Estimates for ideal, clean interfaces

According to ML-estimated r2SCAN+rVV10, the tetragonal Ti5Si4 (001)/tetragonal WB (001) interface has a work of separation of 3.99 J m-2.
At the ML-estimated r2SCAN+rVV10 level, the body-centered tetragonal In (001)/cubic LaSn3 (110) interface shows a work of separation of 1.22 J m-2.